Estimates for ideal, clean interfaces

Task: estimate the estimated r2SCAN+rVV10 result for Y2BiO2(103) (I4/mmm) covered by Cd(10-10) (P63/mmc).
Answer: ideal work of separation (W_sep) 0.8 J/m²